| Compound | Space group | System | Functional | E_form [eV] |
|---|---|---|---|---|
| Th6NiC4 | Cmcm | neutral Th vacancy, Th-rich | ML-DFT-r2SCAN | 2.96 |